Machine-learning estimates, not calculations

crystal & space group & case & method & result \\
\hline
monoclinic hafnium oxide & No. 14 & complex of a lutetium-on-hafnium substitution and a vanadium interstitial defect & ML-predicted HSE & binding energy (positive if they attract) (Lu_Hf(-1) + vanadium_i(+2) → Lu_Hf–vanadium_i(+1)) 0.69 eV \\
germanium & - & single Li interstitial and an interstitial O atom on neighbouring sites & surrogate HSE06 & binding energy evaluated at the conduction band's bottom 0.38 eV \\
beta-Ga2O3 & C2/m & C_Ga-Zn_Ga complex & ML-predicted HSE06 & energy gain upon C_Ga(+1) + Zn_Ga(+1) → C_Ga–Zn_Ga(+2) 0.64 eV \\
zinc-blende GaSb & - & extra, interstitial H atom beside W replacing a Ga atom & ML-estimated HSE06 & binding energy (positive if they attract) (between neutral defects) 1.13 eV \\